Machine-learning estimates, not calculations

[estimated r²SCAN+rVV10] Cmc21 Rb2Se3(110) on F-43m GaAs(111)B: work of separation = 0.62 J/m²
[estimated r²SCAN+rVV10] Im-3m Ta(110) on C2/m TaTe2(20-1): work of separation = 1.86 J/m²
[estimated r²SCAN+rVV10] P63/mmc Hf2S(0001) on P4/mbm V3B2(100): work of separation = 4.55 J/m²
[estimated r²SCAN+rVV10] K(110) coating on CeO2(110) (remark: this method failed a lab check: a work of adhesion's change between two substrates): work of separation = 0.95 J/m²
[estimated r²SCAN+rVV10] P42/nmc Nb4O5(201) on I-42d CuBS2(101) (remark: this method failed a lab check: work of separation): work of separation = 1.16 J/m²
[estimated r²SCAN+rVV10] Fm-3m Rh(100) on Pm-3m MgAu(111): work of separation = 3.23 J/m²
[estimated r²SCAN+rVV10] Pb(111) coating on NbC(110) (remark: this method has passed no lab check, and failed one on pairs that react): work of separation = 1.96 J/m²
[estimated r²SCAN+rVV10] Im-3m Li(111) on Fm-3m Pt(100): work of separation = 4.13 J/m²
[estimated r²SCAN+rVV10] C2/m NbTe2(20-1) on P63/mmc Ti2GaC(0001): work of separation = 2.51 J/m²
[estimated r²SCAN+rVV10] P-4m2 Ga2AsP(100) [zincblende (110)] on I-42m Cu2ZnGeS4(110): work of separation = 0.95 J/m²
[estimated r²SCAN+rVV10] P63/mmc ZrNi3(0001) on R-3m MgB9N(0001) (remark: this method failed a lab check: work of separation): work of separation = 4.99 J/m²
[estimated r²SCAN+rVV10] Ir(001) coating on ZnGa2O4(001) (remark: this method failed a lab check: a work of adhesion's change between two substrates): work of separation = 1.57 J/m²
[estimated r²SCAN+rVV10] P4/nmm BaHBr(001) on Fm-3m CdF2(111): work of separation = 0.5 J/m²
[estimated r²SCAN+rVV10] I41md TaAs(001) on Fm-3m HgPo(110): work of separation = 2.36 J/m²
[estimated r²SCAN+rVV10] P63/mmc Tm(0001) on P4/mmm SrNb4O6(001): work of separation = 2.49 J/m²
[estimated r²SCAN+rVV10] C2/c PrNbO4(22-1) on Pmn21 Ag3AsS4(010): work of separation = 0.75 J/m²
[estimated r²SCAN+rVV10] Pm-3n V3Si(100) on Fm-3m RbH(100) (remark: this method failed a lab check: work of separation): work of separation = 0.99 J/m²
[estimated r²SCAN+rVV10] Cmcm ZrSi2(021) on Pm-3m Pd3Sn(110): work of separation = 3.45 J/m²
[estimated r²SCAN+rVV10] Cmcm Hf3AlN(010) on Pm-3m LaZn(110): work of separation = 2.82 J/m²
[estimated r²SCAN+rVV10] P6/mmm SrPd5(0001) on Fm-3m Rb2S(111) (remark: this method failed a lab check: work of separation): work of separation = 1.36 J/m²
[estimated r²SCAN+rVV10] P63/mmc Ru(0001) on Pm-3m ScPd3(100): work of separation = 4.22 J/m²
[estimated r²SCAN+rVV10] Im-3m Mo(110) on P-62m Pd2Ge(11-21): work of separation = 3.73 J/m²
[estimated r²SCAN+rVV10] P-6m2 MoP(10-10) on Pm-3m Na3OCl(100) (remark: this method failed a lab check: work of separation): work of separation = 1.94 J/m²
[estimated r²SCAN+rVV10] I4/mcm Mo5Si3(101) on Im-3m Ta(110): work of separation = 4.72 J/m²